Estimated by a model fitted to DFT

Formula	Theory	Remark	Work of separation [J/m²]
cubic YNiSb (100) covered by tetragonal Sr$_{2}$TiO$_{4}$ (001)	ML-predicted r2SCAN+rVV10	-	1.11
cubic BAs (110) covered by cubic Rh (111)	ML-predicted r2SCAN+rVV10	this method failed a lab check: work of separation	3.48
cubic Cr (111) covered by cubic LuPd (111)	ML-predicted r2SCAN+rVV10	-	2.98
cubic CdTe (111)B covered by trigonal CaMg$_{2}$Sb$_{2}$ (0001)	ML-predicted r2SCAN+rVV10	-	0.86
Im-3m Ta(110) on Pm-3m TiRe(111)	ML-predicted r2SCAN+rVV10	-	5.17
trigonal SrSb$_{2}$O$_{6}$ (11$\bar{2}$0) covered by hexagonal Ti (0001)	ML-predicted r2SCAN+rVV10	this method failed a lab check: work of separation	5.21
tetragonal CuInS$_{2}$ (110) covered by orthorhombic LaRhO$_{3}$ (001)	ML-predicted r2SCAN+rVV10	-	1.64
Immm K2PtS2(001) on P4/mmm K2PdCl4(001)	ML-predicted r2SCAN+rVV10	-	0.8
cubic Nb (110) covered by tetragonal Nb$_{5}$Ge$_{3}$ (211)	ML-predicted r2SCAN+rVV10	-	3.9
cubic TiRu (111) covered by cubic TiRe (100)	ML-predicted r2SCAN+rVV10	-	5.34
Im-3m Na(110) on I4mm Pb2ZrTiO6(110) [perovskite (100)]	ML-predicted r2SCAN+rVV10	this method failed a lab check: work of separation	1.01
Pa-3 PdAs2(110) on Fm-3m NaBr(100)	ML-predicted r2SCAN+rVV10	this method failed a lab check: work of separation	0.3
trigonal La$_{2}$O$_{2}$S (01$\bar{1}$1) covered by hexagonal La (0001)	ML-predicted r2SCAN+rVV10	this method failed a lab check: work of separation	1.14
P-62m TaN(10-11) on R-3m RbSmS2(11-20)	ML-predicted r2SCAN+rVV10	this method failed a lab check: work of separation	1.43
orthorhombic ScSi (010) covered by cubic Co$_{2}$MnAl (110)	ML-predicted r2SCAN+rVV10	-	3.04
Ca (001) on top of Co-terminated CoSi (111)	ML-predicted r2SCAN+rVV10	this method has passed no lab check, and failed one on pairs that react	2.39